Output of a DFT surrogate for real and hypothetical materials.

Sr₀.₅Ca₀.₅Zr₀.₂₅Ti₀.₇₅O₃–LaₓBi₁₋ₓScO₃ (x = 0.5) heterointerface (substrate: SrTiO₃(001)) by an ML model of a dielectric-dependent hybrid + SOC (remark: this method failed a lab check) → electron barrier from the first layer into the second 0.84 eV
PbZrO₃–KTaₓNb₁₋ₓO₃ (x = 0.25) heterointerface (substrate: LaScO₃(001)) by an ML model of a dielectric-dependent hybrid + SOC (remark: this method failed a lab check) → electron barrier from the first layer into the second -1.19 eV
BaₓCa₁₋ₓTiO₃ (x = 0.5)–LaₓY₁₋ₓAlO₃ (x = 0.5) heterointerface (substrate: LaLuO₃(001)) by an ML model of a dielectric-dependent hybrid + SOC (remark: this method failed a lab check) → electron barrier from the first layer into the second 2.65 eV
K₀.₅Na₀.₅Ta₀.₅Sb₀.₅O₃–K₀.₅Ag₀.₅Ta₀.₂₅Nb₀.₇₅O₃ heterointerface (substrate: Ca₀.₅Pb₀.₅HfO₃(001)) by an ML model of a dielectric-dependent hybrid + SOC (remark: this method failed a lab check) → electron barrier from the first layer into the second -1.36 eV